- ClAlF6 (No. 148): ML-r²SCAN hole mass 16.0 m_e